1. K(110) on ZrO2(111) (baddeleyite structure): ML-r2SCAN+rVV10 (remark: this method failed a lab check) separation work 0.44 J/m^2
2. Ga(010) in contact with ζ-Fe2N-type Mo2C(110): ML-r2SCAN+rVV10 (remark: this method failed a lab check) separation work 3.20 J/m^2
3. Os(0001) in contact with rock salt-type NbC(110): ML-r2SCAN+rVV10 (remark: this method failed a lab check) separation work 5.06 J/m^2
4. TiN(001) in contact with Pt-ended delafossite-type PtCoO2(0001): ML-r2SCAN+rVV10 (remark: this method failed a lab check) separation work 4.05 J/m^2